Approximate values: calculated results with some random noise added.

The table lists the approximate DFT-HSE06 metastable (2+/+) defect level below the bottom of the conduction band for Ga on Al's site next to a vacancy of O in alpha-Al2O3 (R-3c) as 4.57 eV.
This section concerns the Ge_La–N_O complex in hexagonal La₂O₃ (remark: Ge_La–N_O(+5) may not be converged), whose metastable (5+/4+) defect level below the bottom of the conduction band in approximate DFT-HSE06 is 4.2 eV.
In the case of As on Si's site next to a vacancy of Si in α-quartz SiO2 (P3221) (remark: As_Si–v_Si(-5) can rearrange into a lower defect; the host may rearrange around As_Si–v_Si(-5); As_Si–v_Si(-5) may not be converged), the metastable (4-/5-) defect level below the bottom of the conduction band from approximate DFT-HSE06 is about 1.3 eV.
For the metastable (+/0) defect level below the bottom of the conduction band for the Li_Ga–V_N complex in hexagonal GaN, the approximate DFT-HSE06 value is about 1.92 eV.
Approximate DFT-HSE06 puts the metastable (+/0) defect level below the bottom of the conduction band for Sr on Zr's site next to Ta on Zr's site in monoclinic ZrO2 (P21/c) (remark: the host may rearrange around Sr_Zr–Ta_Zr(+1)) at 4.20 eV.
System: the Ge_La–Zr_La complex in hexagonal La₂O₃ (remark: Ge_La–Zr_La(0) has rearranged away from the named sites; the host may rearrange around Ge_La–Zr_La(0)); functional: approximate DFT-HSE06; metastable (0/-) defect level below the bottom of the conduction band: about 0.55 eV.
The approximate DFT-HSE06 value of the metastable (+/0) defect level below the bottom of the conduction band for the Ca_Y–N_O complex in cubic Y₂O₃ (Ia3̄) is about 2.87 eV.
Density functional theory with approximate DFT-HSE06 puts the metastable (3+/2+) defect level below the bottom of the conduction band for the V_O–V_O complex in hexagonal GeO₂ (remark: v_O–v_O(+2) may not be converged) at 4.23 eV.
The entry for the Si_Hf–Ta_Hf complex in ferroelectric orthorhombic HfO₂ records the approximate DFT-HSE06 metastable (2-/3-) defect level below the bottom of the conduction band as 0.3 eV.
Note that the approximate DFT-HSE06 metastable (-/2-) defect level below the bottom of the conduction band for Al on Si's site next to As on Si's site in α-quartz SiO2 (P3221) is about 2.3 eV.
If you need the metastable (2+/+) defect level below the bottom of the conduction band for the Cl_O–Sc_Zr complex in monoclinic ZrO₂ (P2₁/c), approximate DFT-HSE06 gives 3.75 eV.
Note that the approximate DFT-HSE06 metastable (6+/5+) defect level below the bottom of the conduction band for Nb on Hf's site next to S on O's site in monoclinic HfO2 (P21/c) (remark: a level of Nb_Hf–S_O may be missing) is 5.7 eV.
